| Crystal | Space group | System | Theory | Remark | Result |
|---|---|---|---|---|---|
| amorphous 48.1ZrO2-44.9SiO2-7Nb2O5 (mol%) | - | - | ML-r2SCAN+rVV10 | a learned potential made the glass | mass density (ρ) 3.94 g/cm³ |
| ordered Ge0.5Si0.5O2 | P3_121 | aluminum replacing silicon | ML-DD-RSH-CAM | further charges may be stable | acceptor level (1-/0) above Ev 3.57 eV |
| Ca3La7Sn3Pt2Rh6 | R3m | - | ML-DFT-r2SCAN | - | resistivity ρ at 300 K 136 μΩ cm |
| Cs2KNaBrClO | I4/mmm | - | ML-DFT-r2SCAN | - | electronic dielectric constant 2.72 |
| amorphous 48.9Ta2O5-47.3HfO2-3.8Al2O3 (mol%) | - | - | ML-r2SCAN with HSE06's shift | a learned potential made the glass; this method failed a lab check | estimated optical band gap Eg from the Tauc plot 4.78 eV |
| amorphous Hf0.53Si0.24Ba0.18La0.05O0.86N0.623 | - | - | ML-DFT-r2SCAN | a learned potential made the glass | static k value 16.7 |
| ordered Sn0.5Si0.5Se2(001) surface | P2_1 | - | ML-r2SCAN+D4 | - | ionization potential 6.05 eV |
| film of PtBi on AlGaN2(0001) | - | - | ML-r2SCAN with HSE06 band edges | this method failed a lab check | barrier height ΦBn 1.63 eV |
| Ra3Ta3O8(10-1) surface | C2/m | - | ML-DFT-r2SCAN | - | vacuum work function 1.93 eV |
| amorphous La71Al18Se11 oxide | - | - | ML-DFT-HSE06 | a learned potential made the glass | estimated Eg including tail states 4.79 eV |
| YAgPt4 | P-6m2 | - | ML-DFT-r2SCAN | - | plasma frequency 4.54 eV |
| GeSb2Te4(0001) with a PbTi3O7(001) overlayer | - | - | ML-r2SCAN+rVV10 | this method failed a lab check | work of separation 0.33 J/m² |
| BaNi2Ga(10-11) surface | P-62m | - | ML-DFT-r2SCAN | - | γ_surf 0.94 J/m² |
| TiMgF6 | Cc | - | ML-DFT-r2SCAN | - | εs 6.30 |
| La3Mn4Bi4 | Immm | (010) surface | ML-DFT-r2SCAN | - | γ_surf 0.69 J/m² |
| film of MoP on CdS(000-1) | - | - | ML-r2SCAN with HSE06 band edges | this method failed a lab check | barrier height ΦBn 0.41 eV |